Learned estimates of DFT results for materials that may not exist (not first-principles results):

ML-r²SCAN run on monoclinic MgCaSi2S6 [C2/c] finished: modulus of rigidity (G) = 27 GPa
ML-r²SCAN run on monoclinic WRh2PtSn2Al2 [C2] finished: estimated energy gap = 0.0 eV
ML-r²SCAN run on hexagonal Hf (hafnium) [P6_3/mmc], dilute Cu impurity finished: solution energy E_sol (elemental solute reference) = 0.7 eV
ML-HSE06 + spin-orbit coupling run on indium phosphide/GaAsP (68.75% P) interface, pseudomorphic on GaAs(001) (remark: this method failed a lab check) finished: valence band offset of InP with respect to GaAs0.3125P0.6875 = -0.1 eV